Estimated by a model fitted to DFT

{"compound": "Pm-3n Mo3Si(111) on I4/mmm Sr4As2O(001)", "method": "surrogate r²SCAN+rVV10", "remark": "this method failed a lab check: work of separation", "work per unit area to separate the interface into two free surfaces [J/m2]": 1.6}
{"compound": "TaB(111)/Y3GaO6(110) interface", "method": "surrogate r²SCAN+rVV10", "remark": "this method failed a lab check: work of separation", "work per unit area to separate the interface into two free surfaces [J/m2]": 1.75}
{"compound": "GdGaO3(001)/SnTe(110) interface", "method": "surrogate r²SCAN+rVV10", "work per unit area to separate the interface into two free surfaces [J/m2]": 0.52}
{"compound": "P63/mmc Mg(10-11) on P4/mmm TaRu(111)", "method": "surrogate r²SCAN+rVV10", "work per unit area to separate the interface into two free surfaces [J/m2]": 3.22}
{"compound": "Fm-3m NaH(100) on C2/c BiVO4(010)", "method": "surrogate r²SCAN+rVV10", "work per unit area to separate the interface into two free surfaces [J/m2]": 0.64}
{"compound": "cubic CdSe(100)/SiC(100) [F-43m] interface", "method": "surrogate r²SCAN+rVV10", "work per unit area to separate the interface into two free surfaces [J/m2]": 2.93}
{"compound": "P6/mmm ThNi2(10-10) on F-43m NbFeSb(110)", "method": "surrogate r²SCAN+rVV10", "remark": "this method failed a lab check: work of separation", "work per unit area to separate the interface into two free surfaces [J/m2]": 3.7}
{"compound": "Pd2B(101)/tetragonal PbTiO3(210) interface", "method": "surrogate r²SCAN+rVV10", "remark": "this method failed a lab check: work of separation", "work per unit area to separate the interface into two free surfaces [J/m2]": 1.19}
{"compound": "Mg(0001)/rock salt-structured NbN(001) interface", "method": "surrogate r²SCAN+rVV10", "remark": "this method has passed no lab check, and failed one on pairs that react", "reversible work per unit area to separate the interface into two free surfaces [J/m2]": 1.44}
{"compound": "AlGaN2(010) [wurtzite (10-10)]/LiCl(100) interface", "method": "surrogate r²SCAN+rVV10", "work per unit area to separate the interface into two free surfaces [J/m2]": 0.78}
{"compound": "Ta(110)/SnO2-terminated cubic perovskite-structured BaSnO3(001) interface", "method": "surrogate r²SCAN+rVV10", "remark": "this method failed a lab check: a work of adhesion's change between two substrates", "reversible work per unit area to separate the interface into two free surfaces [J/m2]": 3.42}
{"compound": "Fd-3m LaRu2(110) on Fd-3m HfW2(100)", "method": "surrogate r²SCAN+rVV10", "work per unit area to separate the interface into two free surfaces [J/m2]": 4.78}
{"compound": "NbGe2(0001)/GaSb(100) interface", "method": "surrogate r²SCAN+rVV10", "remark": "this method failed a lab check: work of separation", "work per unit area to separate the interface into two free surfaces [J/m2]": 1.62}
{"compound": "WC(11-20)/CsCuO(010) interface", "method": "surrogate r²SCAN+rVV10", "remark": "this method failed a lab check: work of separation", "work per unit area to separate the interface into two free surfaces [J/m2]": 0.62}
{"compound": "Fm-3m ZrN(100) on P6/mmm ThIr5(0001)", "method": "surrogate r²SCAN+rVV10", "work per unit area to separate the interface into two free surfaces [J/m2]": 3.85}
{"compound": "Hf(0001)/HoTl(110) interface", "method": "surrogate r²SCAN+rVV10", "work per unit area to separate the interface into two free surfaces [J/m2]": 2.82}
{"compound": "Ag(100)/cubic PbTiO3(110) interface", "method": "surrogate r²SCAN+rVV10", "remark": "this method failed a lab check: work of separation", "work per unit area to separate the interface into two free surfaces [J/m2]": 0.87}
{"compound": "AgMg(110)/Ta-terminated TaN(0001) (tungsten carbide type) interface", "method": "surrogate r²SCAN+rVV10", "remark": "this method has passed no lab check, and failed one on pairs that react", "reversible work per unit area to separate the interface into two free surfaces [J/m2]": 3.53}
{"compound": "LiGa(110)/Ir2Si(010) interface", "method": "surrogate r²SCAN+rVV10", "work per unit area to separate the interface into two free surfaces [J/m2]": 3.15}
{"compound": "TlErS2(0001)/Sr2PdO3(101) interface", "method": "surrogate r²SCAN+rVV10", "work per unit area to separate the interface into two free surfaces [J/m2]": 0.76}
{"compound": "Zr2Si(101)/TiAlN2(001) [rock salt (100)] interface", "method": "surrogate r²SCAN+rVV10", "work per unit area to separate the interface into two free surfaces [J/m2]": 2.1}
{"compound": "RuS2(100)/SiSe2(110) interface", "method": "surrogate r²SCAN+rVV10", "work per unit area to separate the interface into two free surfaces [J/m2]": 0.69}
{"compound": "Ce(001)/Ti-terminated orthorhombic perovskite-structured CaTiO3(010) interface", "method": "surrogate r²SCAN+rVV10", "remark": "this method failed a lab check: a work of adhesion's change between two substrates", "reversible work per unit area to separate the interface into two free surfaces [J/m2]": 2.29}
{"compound": "Mo(110)/Ta3B2(110) interface", "method": "surrogate r²SCAN+rVV10", "work per unit area to separate the interface into two free surfaces [J/m2]": 6.92}